Zn in Au at 500 K
functional: ML-DFT (r2SCAN)
Gibbs free energy of grain boundary segregation: -0.18 eV

non-crystalline Ge₂₃Te₅₂Se₂₅
functional: ML-r2SCAN with HSE06's shift
remark: a learned potential made the glass; this method failed a lab check
predicted E_g (Tauc): 0.84 eV

Ca₂SiO₄(221) surface (space group P-42m), from the bulk band edges
functional: ML-DFT (r2SCAN)
ionisation energy: 5.43 eV

Rb2ZnI4 (space group Pnma)
functional: ML-r2SCAN+rVV10
effective mass of electrons: 0.44 m_0

amorphous B51Si27Y22 oxide
functional: ML-r2SCAN+rVV10
remark: a learned potential made the glass
ΔE_f: -2.97 eV per atom

La₂Mn₃Al₉ (space group Cmcm), Al–Mn exchange defect, charge: 0
functional: ML-DFT (r2SCAN)
antisite pair formation energy (nearby sites): 0.48 eV

InPt₃ (space group Pm-3m)
functional: ML-DFT (r2SCAN)
modulus of rigidity (G): 71 GPa

non-crystalline (La₂O₃)₀.₈₅(Al₂O₃)₀.₁₅
functional: ML-hybrid DFT (HSE06)
remark: a learned potential made the glass
predicted E_g including tail states: 4.80 eV